# Learned estimates of DFT results for possibly hypothetical materials

[ML-r2SCAN] K6AsS5I (Cc): transverse sound speed = 1.92 km/s
[ML-r²SCAN+U] MgMn5Ni2GeO14 (P4_332): transverse sound speed = 4.12 km/s
[ML-r2SCAN] LaPdAg2 (P4/mmm): transverse sound speed = 1.49 km/s
[ML-r2SCAN] SrZn2Al2 (I4/mmm): transverse sound speed = 3.09 km/s
[ML-r2SCAN] La2Mg3Cr3Ge3B4 (P4/nmm): transverse sound speed = 3.79 km/s
[ML-r2SCAN] LaScZn2Y2 (P-3m1): transverse sound speed = 2.44 km/s
[ML-r2SCAN] SnGe2O6 (Pmm2): transverse sound speed = 4.18 km/s
[ML-r2SCAN] Ni3AgBIr10W6 (P4/mmm): transverse sound speed = 2.87 km/s
[ML-r2SCAN] Ti3Ta2H3 (Immm): transverse sound speed = 2.37 km/s
[ML-r²SCAN+U+rVV10] titanium oxybromide (Pmmn): transverse sound speed = 2.53 km/s
[ML-r2SCAN] Ru2Sn3 (I4/mmm): transverse sound speed = 2.75 km/s
[ML-r2SCAN] NbPt6Al (P4/mmm): transverse sound speed = 2.39 km/s
[ML-r2SCAN] ErHfMg2Cu8Ge4 (P4/mmm): transverse sound speed = 2.48 km/s
[ML-r2SCAN] Ca2CuPdC (P4/mmm): transverse sound speed = 2.79 km/s
[ML-r2SCAN] Ca2Ir2GaCr3 (Cm): transverse sound speed = 2.27 km/s
[ML-r²SCAN+rVV10] Rb3Ni2S4 (Pnma): transverse sound speed = 1.87 km/s
[ML-r²SCAN+rVV10] BaFeGe (P4/nmm): transverse sound speed = 1.84 km/s
[ML-r2SCAN] V3GaC2 (P6_3/mmc): transverse sound speed = 4.93 km/s
[ML-r²SCAN+rVV10] Sr6TeS4 (Cmcm): transverse sound speed = 2.56 km/s
[ML-r2SCAN] RuRhPt2 (P4mm): transverse sound speed = 2.83 km/s
[ML-r2SCAN] LaAs2P3 (P2_1/m): transverse sound speed = 2.53 km/s
[ML-r2SCAN] BaW3B4 (Pmm2): transverse sound speed = 2.92 km/s
[ML-r2SCAN] Rb2Zn2Se7O17 (R3m): transverse sound speed = 2.13 km/s
[ML-r²SCAN+rVV10] SrSb4Te4Se4 (R3m): transverse sound speed = 1.80 km/s
[ML-r2SCAN] YbLu3Sn5Pd4 (P3m1): transverse sound speed = 1.97 km/s
[ML-r²SCAN+rVV10] CuMn2F12 (P-1): transverse sound speed = 2.37 km/s
[ML-r2SCAN] FeTi3Cr2 (P4/mmm): transverse sound speed = 3.05 km/s
[ML-r2SCAN] TaRhGa4 (F-43m): transverse sound speed = 2.35 km/s
[ML-r2SCAN] YAu2Si2 (I4/mmm): transverse sound speed = 2.22 km/s
[ML-r²SCAN+rVV10] Mg2SnBi (Pmmn): transverse sound speed = 1.63 km/s
[ML-r2SCAN] LaAu2Sn (Pm-3m): transverse sound speed = 1.197 km/s
[ML-r²SCAN+rVV10] Ca10Bi4O3 (I4/mmm): transverse sound speed = 2.35 km/s